| formula | symmetry | functional | remark | result |
|---|---|---|---|---|
| AlBr$_4$Na | Pnma, No. 62 | ML-r2SCAN+rVV10 | - | effective mass of a hole (m*$_h$) 3.5 m₀ |
| Ir$_2$Mg$_2$Sr | I4/mmm, No. 139 | ML-DFT (r2SCAN) | - | ħω_p 2.56 eV |
| a-Ge$_{0.45}$Te$_{0.41}$Si$_{0.14}$ | - | ML-r2SCAN+rVV10 | a learned potential made the glass | mass density (ρ) 5.06 g/cc |
| YOF | R-3 | ML-DFT (r2SCAN) | without LO-TO splitting | highest optical phonon frequency at Γ 560 cm^-1 |
| P$_2$Pt$_2$YZr | P$\bar{3}$m1, No. 164 | ML-hybrid DFT (HSE06) | - | estimated E$_{gap}$ 0.00 eV |
| Ga$_5$GeP$_4$ (01$\bar{1}$8) | R3m, No. 160 | ML-DFT-PBEsol | - | WF 4.88 eV |
| CCuPd (1$\bar{1}$0) | P1, No. 1 | ML-DFT (r2SCAN) | - | surface energy 1.18 J/m² |
| I-42d CuAlS2(110) on I-42d ZnSnSb2(100) | - | ML-r2SCAN+rVV10 | this method failed a lab check | separation work 0.37 J/m² |
| AsS$_2$Sr$_4$ | Cmcm, No. 63 | ML-r2SCAN+rVV10 | - | formation enthalpy -1.86 eV atom⁻¹ |
| a-B$_{0.93}$Zr$_{0.04}$Ta$_{0.03}$O$_x$ | - | ML-r2SCAN+rVV10 | a learned potential made the glass | E 35.7 GPa |
| F-43m CdSe(110) on Fm-3m PbS(100), fit 2 | - | ML-r2SCAN+rVV10 | this method failed a lab check | separation work 0.41 J/m² |
| B$_{10}$Cd$_2$K$_3$O$_{20}$Rb$_3$ | P2$_1$/c, No. 14 | ML-DFT (r2SCAN) | - | formation enthalpy -2.40 eV atom⁻¹ |